Calculated results with some random noise added

{"compound": "monoclinic HfO2", "space_group": "P21/c", "system": "Sn–Sn defect pair (Sn_Hf–Sn_Hf)", "method": "approximate DFT-HSE06", "association energy ((Sn_Hf–Sn_Hf)^0 from Sn_Hf^0 + Sn_Hf^0, energy cost of separating the pair) [eV]": -0.05}
{"compound": "4H-SiC", "space_group": "P63mc", "system": "P on Si's site next to interstitial N", "method": "approximate DFT-HSE06", "remark": "N_i can rearrange into a lower defect", "association energy (neutral defects, energy cost of separating the pair) [eV]": 1.81}
{"compound": "wurtzite GaN", "space_group": "P63mc", "system": "C–O defect pair (C_N–O_N)", "method": "approximate DFT-HSE06", "remark": "the host may rearrange around C_N(+3)", "association energy (E_F at the VBM, energy cost of separating the pair) [eV]": -0.48}
{"compound": "α-quartz SiO2", "space_group": "P3221", "system": "C–K defect pair (C_Si–K_i)", "method": "approximate DFT-HSE06", "association energy (neutral defects, energy cost of separating the pair) [eV]": 2.05}
{"compound": "BN", "space_group": "F-43m", "system": "S–vacancy defect pair (S_N–Vac_B)", "method": "approximate DFT-HSE06", "association energy ((S_N–Vac_B)^-1 from S_N^+1 + Vac_B^-2, energy cost of separating the pair) [eV]": 4.36}
{"compound": "β-Ga2O3", "space_group": "C2/m", "system": "Cl–Zn defect pair (Cl_O–Zn_Ga)", "method": "approximate DFT-HSE06", "association energy ((Cl_O–Zn_Ga)^0 from Cl_O^+1 + Zn_Ga^-1, energy cost of separating the pair) [eV]": 1.06}
{"compound": "wurtzite AlN", "space_group": "P63mc", "system": "Ca–Zn defect pair (Ca_Al–Zn_Al)", "method": "approximate DFT-HSE06", "association energy ((Ca_Al–Zn_Al)^-1 from Ca_Al^0 + Zn_Al^-1, energy cost of separating the pair) [eV]": 0.02}
{"compound": "alpha-Al2O3", "system": "Mg–Zn defect pair (Mg_Al–Zn_Al)", "method": "approximate DFT-HSE06", "association energy (neutral defects, energy cost of separating the pair) [eV]": 0.14}